Approximate values: calculated results with some random noise added.

The value we adopt for the approximate HSE association energy (EF at the CBM, isolated defects minus complex) of a complex of Zr-site Hf and O-site C (HfZr–CO) in monoclinic ZrO2 (#14) is -0.4 eV.
For the InSb/In0.6875Al0.125Ga0.1875Sb interface on InSb(001), the approximate HSE06 + SOC VBM of InSb relative to In0.6875Al0.125Ga0.1875Sb is about 0.11 eV.
If approximate HSE is used for a complex of a vacancy on the O sublattice and Y-site Ge (VO–GeY) in cubic Y2O3, the resulting association energy (neutral defects, isolated defects minus complex) is 3.00 eV.
When ZrSe2 on PtSTe (remark: unreliable, as it has next to no gap; this method failed a lab check: barrier for holes) is treated with approximate r2SCAN+rVV10 with HSE06 band edges, the VBM of PtSTe relative to ZrSe2 is about 0.56 eV.
Method: approximate r2SCAN+rVV10; property: interfacial work of separation; structure: Mo(110) in contact with MoN(10−11) (δ-MoN structure); value: about 5.29 J/m2.
The association energy (neutral defects, isolated defects minus complex) obtained with approximate HSE for a complex of Si-site Sn and O-site F (SnSi–FO) in alpha-quartz SiO2 (#154) (remark: the host may rearrange around F_O(0)) is about 2.21 eV.
Next is Mg(0001) on MgF2(101) (rutile structure) (remark: this method failed a lab check: a work of adhesion's change between two substrates), where approximate r2SCAN+rVV10 puts the interfacial work of separation at 0.53 J/m2.
Going by approximate HSE06 + SOC, the CBM of GaAs0.875P0.125 relative to GaAs for the GaAs/GaAsP (P fraction 0.125) interface on GaAs(110) should be 0.16 eV.
In approximate dielectric-dependent hybrid + SOC, the CBM of LaSc0.75Lu0.25O3 relative to PbHfO3 associated with the PbHfO3/LaSc0.75Lu0.25O3 interface on KTaO3(001) (remark: this method failed a lab check: barrier for electrons) is 2.62 eV.
With approximate HSE, the association energy (B_Si^{-1} + Sn_Si^{0} → (B_Si–Sn_Si)^{-1}, isolated defects minus complex) for a complex of Si-site Sn and Si-site B (SnSi–BSi) in low quartz (SiO2) is about 0.80 eV.
Based on approximate r2SCAN+rVV10, the unrelaxed W_sep for monolayer PtSe2 on Ir(100) is estimated at about 1.97 J/m2.
The approximate r²SCAN number for the segregation energy at the most favourable site of Al in Ti at 800 K is -0.29 eV.
At the approximate r2SCAN+rVV10 with HSE06 band edges level, the CBM of WSTe relative to PtSTe for a WSTe/PtSTe van der Waals heterostructure is 0.97 eV.
The entry for the GaAs/Ge(110) interface records the approximate r²SCAN VBM of GaAs relative to Ge as -0.48 eV.
Entry for the ZnTe/AlGaSb (Al fraction 0.6875) interface on GaSb(110): approximate HSE06 + SOC VBM of ZnTe relative to Al0.6875Ga0.3125Sb = about -0.52 eV.
With approximate HSE, the association energy (Cu_Zn^{0} + H_i^{+1} → (Cu_Zn–H_i)^{+1}, isolated defects minus complex) for a complex of interstitial H and Zn-site Cu (H_i–Cu_Zn) in wurtzite ZnO (#186) is about 0.5 eV.
For As on Si's site next to B on Si's site in α-quartz SiO2 (P3221), we find the approximate HSE association energy (EF at the VBM, isolated defects minus complex) to be 0.12 eV.
